the crystalline Ir₃Ga/Al₂O₃ interface was studied in ML-r2SCAN (remark: a learned potential made the glass; this method failed a lab check), where its WF_eff equals 5.04 eV.
Within ML-r2SCAN, the (001) surface of DySeI (Pmmn, orthorhombic) (remark: 4f levels left out) is found to have an ionisation energy of 6.55 eV.
The (011̄2) surface of ordered Cs₁.₅Rb₀.₅CrO₄ (P3̄m1, trigonal) was studied in ML-r2SCAN, where its surface energy equals 0.23 J m⁻².
Within ML-r2SCAN, amorphous 28.1Al₂O₃–56.1MgO–8.6Ta₂O₅–7.2Ga₂O₃ (mol%) (remark: a learned potential made the glass) is found to have an estimated band gap (tail states included) of 3.92 eV.
Sr₃Mg₃TiSe₈ (R3̄m, rhombohedral) was studied in ML-r²SCAN+rVV10, where its formation energy per atom equals -1.75 eV/atom.
Ga₃F₈ (Cc, monoclinic) was studied in ML-r2SCAN, where its bulk modulus equals 34.9 GPa.
Within ML-HSE06, amorphous As₁₆Ge₁₀S₇₄ (remark: a learned potential made the glass) is found to have an estimated Eg excluding tail states of 3.00 eV.
Within ML-HSE06, Cs₂LaYbSb₂ (P4̄m2, tetragonal) is found to have an estimated band gap Eg of 1.26 eV.
Tl2PtAs2Se6 (P-3) was studied in ML-evGW0, where its estimated band gap Eg equals 1.10 eV.
Within an ML model of a dielectric-dependent hybrid with spin–orbit coupling, the interface of KTaO₃ with BaₓSr₁₋ₓHfO₃ (x = 0.5) grown on NdGaO₃(001) (remark: this method failed a lab check) is found to have an Ec(Ba₀.₅Sr₀.₅HfO₃) - Ec(KTaO₃) of 2.07 eV.
Within ML-HSE06, amorphous Ge₁₂Sb₂₅Te₆₃ (remark: a learned potential made the glass) is found to have an estimated Eg excluding tail states of 1.20 eV.
Within ML-r²SCAN+rVV10, KNaPbO₂ (C2/m, monoclinic) is found to have an effective mass of a hole (m*h) of 3.7 mₑ.